| compound | symmetry | case | functional | remark | result |
|---|---|---|---|---|---|
| TlF | #225 | - | ML-HSE06 | - | optical dielectric constant 3.92 |
| Ba2In2Ga | C2/m | - | ML-r2SCAN | - | resistivity ρ at 300 K 104 uOhm cm |
| BeTe(110) contacted by HfGe2 | - | - | ML-r2SCAN | - | energy per unit interface area 0.64 J/m2 |
| CaOs2O6 | #162 | neutral O vacancy, O-rich | ML-r2SCAN | - | E_form 3.90 eV |
| CaMn(BO3)2 | #148 | - | ML-r2SCAN+U | without LO-TO splitting | highest phonon wavenumber at q = 0 (without LO–TO splitting) 1246 1/cm |
| 1L-BiOBr contacted by PdBi2 | - | - | ML-r2SCAN+rVV10 | - | work per unit area to rigidly separate the interface 0.28 J/m2 |
| CuSnP | #186 | - | ML-r2SCAN+rVV10 | - | estimated energy band gap 0.00 eV |
| NaInS2(10-14) on SrNb4O6(001) | - | - | ML-r2SCAN+rVV10 | this method failed a lab check | work of separation 1.15 J/m2 |